Surrogate-model predictions

ML-estimated r2SCAN+rVV10 predicts that Na(100)/YPtSb(100) (remark: this method failed a lab check: work of separation) has an ideal work of separation (W$_{sep}$) of 0.9 J/m².
ML-estimated r2SCAN+rVV10 gives Mo$_{2}$C(010)/CaGeN$_{2}$(100) (remark: this method failed a lab check: work of separation) an ideal work of separation (W$_{sep}$) of 3.3 J/m².
ML-estimated r2SCAN+rVV10 predicts that Nb$_{3}$B$_{4}$(001)/NiAs(10-11) has an ideal work of separation (W$_{sep}$) of 4.2 J/m².
ML-estimated r2SCAN+rVV10 gives P-421m BaSe3(100) on P-3m1 CaZn2As2(0001) an ideal work of separation (W$_{sep}$) of 0.6 J/m².